crystalline Ni3Pt on top of amorphous Al2O3; ML-r2SCAN (remark: a learned potential made the glass; this method failed a lab check); effective metal work function: 5.00 eV
Ba3In on top of amorphous Al2O3; ML-r2SCAN (remark: a learned potential made the glass; this method failed a lab check); effective metal work function: 3.23 eV
CoAg on amorphous SiO2; ML-r2SCAN (remark: a learned potential made the glass; this method failed a lab check); effective metal work function: 3.95 eV
CaIr on top of amorphous ZrO2; ML-r2SCAN (remark: a learned potential made the glass; this method failed a lab check); effective metal work function: 3.59 eV
largely disordered ZnPb on top of amorphous HfO2, with 4.5 O/nm² at the interface; ML-r2SCAN (remark: a learned potential made the glass; this method failed a lab check); effective metal work function: 4.50 eV
crystalline MoAlC2 on top of amorphous ZrO2, with 7 O/nm² at the interface; ML-r2SCAN (remark: a learned potential made the glass; this method failed a lab check); effective metal work function: 4.13 eV
crystalline SiOsN2 on top of amorphous HfSiO4, with 2 O/nm² at the interface; ML-r2SCAN (remark: a learned potential made the glass; this method failed a lab check); effective metal work function: 4.85 eV
La3Zr on amorphous HfO2; ML-r2SCAN (remark: a learned potential made the glass; this method failed a lab check); effective metal work function: 3.30 eV
crystalline ZrTiC2 on top of amorphous ZrO2; ML-r2SCAN (remark: a learned potential made the glass; this method failed a lab check); effective metal work function: 4.58 eV
Al3Ag on amorphous ZrO2; ML-r2SCAN (remark: a learned potential made the glass; this method failed a lab check); effective metal work function: 3.61 eV
AlTa on top of amorphous HfO2, with 2 O/nm² at the interface; ML-r2SCAN (remark: a learned potential made the glass; this method failed a lab check); effective metal work function: 3.75 eV
Pd3Rh on top of amorphous HfO2; ML-r2SCAN (remark: a learned potential made the glass; this method failed a lab check); effective metal work function: 4.84 eV